Estimated by a model fitted to DFT

ML-estimated HSE06 predicts that Se occupying one O site immediately neighbouring the Ce monovacancy in ceria (CeO2) in Fm-3m has a binding energy (positive if they attract) (Se_O(0) + v_Ce(-2) → Se_O–v_Ce(-2)) of 3.09 eV.

surrogate HSE06 gives an extra Si atom between lattice sites adjacent to Na at an interstitial site in diamond cubic Si a binding energy (attraction positive) for Na_i(+1) + Si_i(0) → Na_i–Si_i(+1) of 0.56 eV.

estimated HSE06 predicts that the Br_Si substitutional defect and an extra N atom between lattice sites side by side in 4H-SiC (remark: shallow levels aren't counted) has a transition level above valence band (+1/0) of 1.88 eV.

ML-HSE06 gives Sc in place of one Y atom next to a C_i interstitial in C-type Y2O3 (remark: shallow levels aren't counted) a transition level below conduction band (0/-1) of 1.92 eV.

estimated HSE06 predicts that a vacancy of O next to interstitial Cu in baddeleyite-type HfO2 (remark: shallow levels aren't counted) has a E(+3/+1) − E_VBM of 3.16 eV.

ML-predicted HSE06 predicts that H in interstitial configuration carrying total charge -1 in SnO (tetragonal) has a diffusion barrier of 0.62 eV.

ML-estimated HSE06 predicts that an As_C substitution next to an O interstitial in diamond has an association energy for As_C(+1) + O_i(-2) → As_C–O_i(-1) of 2.92 eV.

ML-predicted r2SCAN predicts that the +2 state of Re(i) in β-Ga2O3 has an energy barrier for diffusion (excluding formation) of 1 eV.

surrogate HSE06 predicts that substitutional Si on the B site directly beside the Ta_B substitutional defect in c-BN (remark: shallow levels aren't counted) has a ε(0/-1) − E_V of 5.13 eV.

ML-HSE06 predicts that Na on the Ti site paired with a Sn_Ti substitution in rutile TiO2 in P42/mnm has a binding energy (positive if they attract) (Fermi level at mid-gap) of -0.1 eV.

ML-estimated HSE06 predicts that the Ga-on-S substitution immediately neighbouring a single N interstitial in bulk 2H-MoS2 has a binding energy at E_F = mid-gap of 1.38 eV.

ML-HSE06 predicts that Be on In's site next to Re on In's site in cubic In2O3 (remark: shallow levels aren't counted) has a ε(+3/+2) referenced to the valence band edge of 1.72 eV.

estimated HSE06 gives the Zn_Zr-O_i complex in Hf0.5Zr0.5O2 in hafnia's polar orthorhombic form, with Hf and Zr in alternate (001) planes (remark: shallow levels aren't counted) a 0/-2 thermodynamic level (from VBM) of 1.57 eV.

ML-estimated HSE06 predicts that In at a site normally held by Ga immediately neighbouring the Si-on-N substitution in alpha-GaN (remark: shallow levels aren't counted) has a ε(+1/0) referenced to the valence band edge of 1.15 eV.

estimated HSE06 predicts that a complex of a B_Ga substitution and Be in place of one Ga atom in zinc-blende GaP in F-43m has a binding energy (positive if they attract) (Fermi level at the conduction band's bottom) of -0.07 eV.

ML-HSE06 gives one Te atom in place of a host N atom with substitutional Fe on the Si site as its nearest neighbour in beta-Si3N4 an energy gain upon Fe_Si(+1) + Te_N(+2) → Fe_Si–Te_N(+3) of 1.59 eV.

ML-HSE06 predicts that a complex of scandium replacing a magnesium atom and a zinc atom occupying a magnesium site in MgO in Fm-3m (remark: shallow levels aren't counted) has a transition level above valence band (+2/+1) of 0.53 eV.

ML-estimated HSE06 gives the Li_i defect and substitutional Mg on the Ge site on neighbouring sites in alpha-quartz GeO2 in P3121 (remark: shallow levels aren't counted) a +1/0 charge-state transition energy above the VBM of 1.77 eV.

estimated HSE06 gives Sr substituting for Si with substitutional Al on the Si site as its nearest neighbour in α-quartz SiO2 a Fermi-level-dependent binding energy at the conduction band's bottom of -1.81 eV.

surrogate HSE06 gives the nearest-neighbour configuration of substitutional S on the As site and P substituting for B in zinc-blende BAs a defect-pair binding energy for P_B(0) + S_As(+1) → P_B–S_As(+1) of 1.17 eV.

estimated HSE06 gives As on the Si sublattice in the first coordination shell of the W-on-Hf substitution in hafnon, HfSiO4 a fixed-charge binding energy (q = +1) of 0.19 eV.

ML-predicted HSE06 predicts that the F_Se-N_Se complex in zinc-blende ZnSe has a binding energy (positive if they attract) (Fermi level at the conduction band's bottom) of 0.27 eV.

ML-r2SCAN gives W migration by the interstitial mechanism in Si2N2O in Cmc21 (orthorhombic, charge +3) a migration energy of 1.12 eV.

ML-predicted HSE06 gives an interstitial Li atom directly beside one Sn atom in place of a host Ge atom in zinc-blende SiGe (an ordered alloy) a binding energy evaluated at the valence band's top of 0.09 eV.